At the ML-r²SCAN+U level, a neutral nickel vacancy defect (v_Ni) in NiO3Ti (space group R-3) (nickel-rich environment) shows a formation energy E_f of 4.9 eV.
At the ML-r²SCAN level, a neutral oxygen vacancy defect (v_O) in Ba7In4KO24Ta4 (space group P-43m) (oxygen-rich environment) shows a formation energy E_f of 0.2 eV.
According to ML-r²SCAN, a neutral oxygen vacancy defect (v_O) in IrO3Sr (space group Pnma) (oxygen-rich environment) has a formation energy E_f of 3.3 eV.
According to ML-r²SCAN+rVV10, a neutral oxygen vacancy defect (v_O) in B2In2O7Sr (space group Cmcm) (oxygen-rich environment) has a formation energy E_f of 5.0 eV.
At the ML-r²SCAN+rVV10 level, a neutral sulfur vacancy defect (v_S) in BeNiS (space group F-43m) (sulfur-rich environment) shows a formation energy E_f of 3.5 eV.
According to ML-r²SCAN+rVV10, a neutral potassium vacancy defect (v_K) in BiK2Rb4Sb (space group P-6m2) (potassium-rich environment) has a formation energy E_f of 1.0 eV.
According to ML-r²SCAN, a neutral yttrium vacancy defect (v_Y) in Gd11O24Y5 (space group C2) (yttrium-rich environment) has a formation energy E_f of 14.0 eV.
According to ML-r²SCAN, a neutral yttrium vacancy defect (v_Y) in Cu3S4Y (space group Pmn2_1) (yttrium-rich environment) has a formation energy E_f of 7.6 eV.
At the ML-r²SCAN+rVV10 level, a neutral oxygen vacancy defect (v_O) in GaO2Pt (space group R3m) (oxygen-rich environment) shows a formation energy E_f of 3.3 eV.
According to ML-r²SCAN+U, a neutral oxygen vacancy defect (v_O) in Li2O4W (space group C2/c) (oxygen-rich environment) has a formation energy E_f of 5.4 eV.
According to ML-r²SCAN, a neutral oxygen vacancy defect (v_O) in O6RaTc2 (space group P-31m) (oxygen-rich environment) has a formation energy E_f of 3.5 eV.
According to ML-r²SCAN, a neutral oxygen vacancy defect (v_O) in C30H22N8O2 (space group P-1) (oxygen-rich environment) has a formation energy E_f of 3.1 eV.
At the ML-r²SCAN level, a neutral Ho vacancy in Ho3CrO6 (space group R-3) (Ho-rich) shows a formation energy E_f of 11.2 eV.
At the ML-r²SCAN level, a neutral indium vacancy defect (v_In) in InSe2Ta7 (space group I-4m2) (indium-rich environment) shows a formation energy E_f of 2.5 eV.
According to ML-r²SCAN, a neutral plutonium vacancy defect (v_Pu) in B3CGa12Pu4 (space group P4mm) (plutonium-rich environment) has a formation energy E_f of 3.2 eV.
At the ML-r²SCAN+rVV10 level, a neutral selenium vacancy defect (v_Se) in BiNaSe2 (space group Pmma) (selenium-rich environment) shows a formation energy E_f of 2.0 eV.
At the ML-r²SCAN level, a neutral nitrogen vacancy defect (v_N) in Co13N12Zn11 (space group P3m1) (nitrogen-rich environment) shows a formation energy E_f of 0.1 eV.
According to ML-r²SCAN, a neutral hydrogen vacancy defect (v_H) in Co3HLu3 (space group Pbcm) (hydrogen-rich environment) has a formation energy E_f of 1.2 eV.
According to ML-r²SCAN+rVV10, a neutral sulfur vacancy defect (v_S) in Ba4In2S5Te2 (space group P4/mbm) (sulfur-rich environment) has a formation energy E_f of 2.6 eV.
At the ML-r²SCAN+rVV10 level, a neutral lithium vacancy defect (v_Li) in Li2Mo3S4 (space group P-1) (lithium-rich environment) shows a formation energy E_f of 2.1 eV.
According to ML-r²SCAN, a neutral Sc vacancy in Sc3IrCu (space group Cmcm) (Sc-rich) has a formation energy E_f of 1.9 eV.
At the ML-r²SCAN level, a neutral cesium vacancy defect (v_Cs) in Cs2GeMgO4 (space group Pc) (cesium-rich environment) shows a formation energy E_f of 4.7 eV.
According to ML-r²SCAN, a neutral nitrogen vacancy defect (Va_N) in NPdV2 (space group P6_3/mmc) (nitrogen-rich environment) has a formation energy E_f of 3.4 eV.
At the ML-r²SCAN level, a neutral strontium vacancy defect (v_Sr) in Fe13Sr (space group Fm-3c) (strontium-rich environment) shows a formation energy E_f of 3.4 eV.